Machine-learning estimates, not calculations

Q: What does ML-r2SCAN+rVV10 give for a cubic trivanadium silicide (100)/rhombohedral HgIn(11$\bar{2}$0) junction?
A: The work of separation (WoS) is 2.47 J/m².

Task: estimate the ML-r2SCAN+rVV10 result for a rhombohedral arsenic(0001)/hexagonal ruthenium(10$\bar{1}$0) junction.
Answer: work of separation (WoS) 2.65 J/m²

Task: estimate the ML-r2SCAN+rVV10 result for the vanadium(110)–SrVO$_3$(110) interface (remark: this method has passed no lab check, and failed one on pairs that react).
Answer: interfacial cleavage energy 3.08 J/m²

Task: estimate the ML-r2SCAN+rVV10 result for a cubic Co$_2$MnGa(110)/cubic LaRh$_2$(110) junction.
Answer: work of separation (WoS) 3.62 J/m²

Task: estimate the ML-r2SCAN+rVV10 result for a hexagonal niobium nitride (10$\bar{1}$0)/tetragonal Ta$_5$Ge$_3$(110) junction.
Answer: work of separation (WoS) 3.31 J/m²

Q: What does ML-r2SCAN+rVV10 give for a WC-type molybdenum phosphide (10$\bar{1}$1)/rhombohedral KLaO$_2$(10$\bar{1}$4) junction (remark: this method failed a lab check: work of separation)?
A: The work of separation (WoS) is 0.98 J/m².

Q: What does ML-r2SCAN+rVV10 give for a tetragonal V$_3$B$_2$(110)/rhombohedral KDyS$_2$(10$\bar{1}$4) junction (remark: this method failed a lab check: work of separation)?
A: The work of separation (WoS) is 1.98 J/m².

Task: estimate the ML-r2SCAN+rVV10 result for Fd-3m YRh2(110) on P2/c GdTaO4(010) (remark: this method failed a lab check: work of separation).
Answer: work of separation (WoS) 1.58 J/m²

Q: What does ML-r2SCAN+rVV10 give for a hexagonal dihafnium sulfide (10$\bar{1}$2)/orthorhombic V$_2$B$_3$(010) junction?
A: The work of separation (WoS) is 3.86 J/m².

Task: estimate the ML-r2SCAN+rVV10 result for a monoclinic magnesium metagermanate (110)/monoclinic hafnium oxide (111) junction.
Answer: work of separation (WoS) 1.24 J/m²

Task: estimate the ML-r2SCAN+rVV10 result for a tetragonal copper indium diselenide (110)/cubic magnesium stannide (110) junction.
Answer: work of separation (WoS) 0.82 J/m²

Q: What does ML-r2SCAN+rVV10 give for a tetragonal chromium dioxide (100)/hexagonal titanium monoselenide (10$\bar{1}$0) junction?
A: The work of separation (WoS) is 2.24 J/m².